Output of a DFT surrogate (not calculations).

| formula | symmetry | case | method | isochoric heat capacity [MJ/(m³ K)] |
|---|---|---|---|---|
| In2CaP2 | No. 194 | at 300 K | ML-r²SCAN | 1.55 |
| Sr2CaO2I | R-3m | at 300 K | ML-r²SCAN | 1.62 |
| NbAgO3 | No. 161 | at 300 K | ML-r²SCAN | 2.75 |
| CsBPO4F | No. 6 | at 300 K | ML-r²SCAN | 1.72 |
| TaAmO3 | No. 9 | at 300 K | ML-r2SCAN+U | 2.51 |
| Ga2BaAs2O7 | No. 155 | at 300 K | ML-r²SCAN | 1.85 |
| CsGaPoTePb2O10 | No. 143 | at 300 K | ML-r²SCAN | 1.98 |
| ordered Zn0.25Mg0.75O | No. 65 | at 300 K | ML-r²SCAN | 3.38 |
| ZrZnN2 | No. 141 | at 300 K | ML-r²SCAN | 2.89 |
| Lu2Sr4P4O17 | No. 2 | at 300 K | ML-r²SCAN | 2.17 |
| K3Si3Ge3As5 | No. 186 | at 300 K | ML-r2SCAN+rVV10 | 1.49 |
| La3TlO6 | No. 36 | at 300 K | ML-r²SCAN | 2.12 |